| formula | symmetry | functional | result |
|---|---|---|---|
| MnAl4 | Pmmn | ML-r²SCAN | imaginary part of the interband dielectric function at 1.25 eV 35.8 |
| Ac2H3As3O9 | R3m | ML-r²SCAN | slope of E_g versus pressure -9 meV/GPa |
| calcium metastannate (CaSnO3) | Imma | ML-r²SCAN | elastic stiffness constant C13 120 GPa |
| La2PdGa3Ge4 | P-4m2 | ML-r²SCAN | plasmonic FOM (−Re ε/Im ε) at 633 nm 0.17 |
| Th2Mg3Be12Te8S15 | I4/m | ML-r2SCAN+rVV10 shifted to the HSE06 gap | refractive index n in the crystallographic c direction at λ = 589 nm 2.99 |
| ThFeGe | P1 | ML-r²SCAN | θ_Debye 252 K |
| Mn2Pt3Al | C2/m | ML-r²SCAN | min(E_non-FM) − E_FM -101 meV per magnetic atom |
| Cu5Ru3 | P63/mcm | ML-r²SCAN | Re(ε) at 633 nm -14.1 |
| Y3Pd7Zn2 | R-3m | ML-r²SCAN | elastic stiffness constant C33 213 GPa |
| Sc5Si2P2 | Cmce | ML-r2SCAN+rVV10 | atomisation energy per atom 5.39 eV atom⁻¹ |
| CaCdSe2 | P4/nmm | ML-r2SCAN+rVV10 shifted to the HSE06 gap | long-wavelength limit of the optical refractive index n_∞ 2.58 |
| RaSrGaAsO6 | F-43m | ML-r2SCAN shifted to the HSE06 gap | n at 589 nm 2.13 |
| KTbSe2 | R-3m | ML-r2SCAN+rVV10 | highest phonon frequency ω_max 210 cm⁻¹ |
| Ba2Sr2BiPO | I4mm | ML-r2SCAN+rVV10 and r2SCAN | max. shear d coefficient 8.0 pC/N |
| MgSc2Pd9 | P4/mmm | ML-r²SCAN | maximum plasma frequency 4.61 eV |
| Hf2BiP | P4mm | ML-r²SCAN | imaginary part of the interband dielectric function at 0.5 eV 30.2 |
| Na2BeS2 | Ibam | ML-r2SCAN + spin-orbit coupling | VB spin-splitting coefficient α 0.0000 eV Å |
| ZnGa6Sn | P4/mmm | ML-r²SCAN | imaginary part of the interband dielectric function at 3 eV 5.20 |
| V4InN3 | P63/mmc | ML-r²SCAN | imaginary part of the interband dielectric function at 1 eV 41.6 |
| Rh4AlSb | P-6m2 | ML-r²SCAN | spectral width of the indefinite-permittivity range 0.000 eV |
| BaTiO3(11-20) (R3m) with a SrP(10-10) (P-62m) overlayer | - | ML-r2SCAN+rVV10 | interface dipole -0.61 eV |
| YGdHgO4 | C2/m | ML-r²SCAN | energy separation between the two highest valence bands 0.022 eV |
| Mn3FeCuNi4Te15 | P21/m | ML-r2SCAN+rVV10 | resistivity × MFP along the best axis 25.7 ×10⁻¹⁶ Ω m² |
| ZrScGaFe | R-3m | ML-r²SCAN | imaginary part of the interband dielectric function at 3 eV 16.6 |